Estimated by a model fitted to DFT

## I-42d CuBSe2(101) with a P4_2/mmc platinum(II) sulfide (110) overlayer
estimated r2SCAN+rVV10 results
work per unit area to separate the interface into two free surfaces: 1.46 J/m^2

## Immm Na2PtO2(001) on Fm-3m SnTe(110)
estimated r2SCAN+rVV10 results
work per unit area to separate the interface into two free surfaces: 0.49 J/m^2

## P4_12_12 silica(101) with a R-3m strontium orthovanadate (0001) overlayer
estimated r2SCAN+rVV10 results
work per unit area to separate the interface into two free surfaces: 2.32 J/m^2

## I4/mmm bismuth oxyselenide (103) with a R-3c calcium carbonate (0001) overlayer
estimated r2SCAN+rVV10 results
work per unit area to separate the interface into two free surfaces: 0.63 J/m^2

## Fm-3m BaS(100) on Pm-3m CsHgF3(100)
estimated r2SCAN+rVV10 results
work per unit area to separate the interface into two free surfaces: 1.81 J/m^2

## Pm-3m FeRh(110) on Pm-3m YPt3(110)
estimated r2SCAN+rVV10 results
work per unit area to separate the interface into two free surfaces: 4.38 J/m^2

## Fd-3m ScNi2(100) with a Cmcm YGe3(010) overlayer
estimated r2SCAN+rVV10 results
work per unit area to separate the interface into two free surfaces: 3.12 J/m^2

## P4/mmm TaRu(111) on P-3m1 Rb2PtC2(10-10)
estimated r2SCAN+rVV10 results
remark: this method failed a lab check: work of separation
work per unit area to separate the interface into two free surfaces: 0.6 J/m^2

## I4/mmm Y2BiO2(101) with a P4/nmm zirconium monosulfide (001) overlayer
estimated r2SCAN+rVV10 results
work per unit area to separate the interface into two free surfaces: 0.97 J/m^2

## P42/mnm MoO2(100) on Immm Rb2PtS2(011)
estimated r2SCAN+rVV10 results
remark: this method failed a lab check: work of separation
work per unit area to separate the interface into two free surfaces: 0.58 J/m^2

## Pm-3m HoHg(110) with an I4/mcm dizirconium silicide (101) overlayer
estimated r2SCAN+rVV10 results
work per unit area to separate the interface into two free surfaces: 2.55 J/m^2

## Pnma SrCaSi(100) with a Pmmn Ag3Sn(001) overlayer
estimated r2SCAN+rVV10 results
remark: this method failed a lab check: work of separation
work per unit area to separate the interface into two free surfaces: 1.33 J/m^2

## I4/mmm TaNi2(110) on I4/mmm Pr2O2Te(103)
estimated r2SCAN+rVV10 results
remark: this method failed a lab check: work of separation
work per unit area to separate the interface into two free surfaces: 1.82 J/m^2

## P6_3/mmc ruthenium(10-11) with an I4/mmm tungsten disilicide (001) overlayer
estimated r2SCAN+rVV10 results
work per unit area to separate the interface into two free surfaces: 5.05 J/m^2

## I41md NbAs(001) on Pm-3m Ca3SnO(100)
estimated r2SCAN+rVV10 results
remark: this method failed a lab check: work of separation
work per unit area to separate the interface into two free surfaces: 1.69 J/m^2

## C2/m aluminum niobate (001) with an I4/m barium calcium tungstate (001) overlayer
estimated r2SCAN+rVV10 results
work per unit area to separate the interface into two free surfaces: 1.13 J/m^2

## ruthenium diboride (110) covered by titanium(0001)
estimated r2SCAN+rVV10 results
remark: this method has passed no lab check, and failed one on pairs that react
reversible work per unit area to separate the interface into two free surfaces: 5.25 J/m^2

## Ag(001) on AlF3(01−12) (rhombohedral trifluoride structure)
estimated r2SCAN+rVV10 results
remark: this method failed a lab check: a work of adhesion's change between two substrates
reversible work per unit area to separate the interface into two free surfaces: 0.33 J/m^2

## C2/m bismuth diselenide (100) with a P-6m2 niobium nitride (10-10) overlayer
estimated r2SCAN+rVV10 results
remark: this method failed a lab check: work of separation
work per unit area to separate the interface into two free surfaces: 0.53 J/m^2

## Pbam Ru5Si3(010) on Fm-3m TiN(100)
estimated r2SCAN+rVV10 results
work per unit area to separate the interface into two free surfaces: 2.26 J/m^2

## Im-3m W(100) on Cmcm TaB(111)
estimated r2SCAN+rVV10 results
work per unit area to separate the interface into two free surfaces: 5.7 J/m^2

## Fm-3m tin telluride (100) with an Im-3m tantalum(110) overlayer
estimated r2SCAN+rVV10 results
remark: this method failed a lab check: work of separation
work per unit area to separate the interface into two free surfaces: 2.93 J/m^2

## I4_1/a strontium molybdate (001) with a Pnma Ir2Si(001) overlayer
estimated r2SCAN+rVV10 results
remark: this method failed a lab check: work of separation
work per unit area to separate the interface into two free surfaces: 0.83 J/m^2

## Im-3m niobium(100) with a Fm-3m cobalt(100) overlayer
estimated r2SCAN+rVV10 results
work per unit area to separate the interface into two free surfaces: 4.2 J/m^2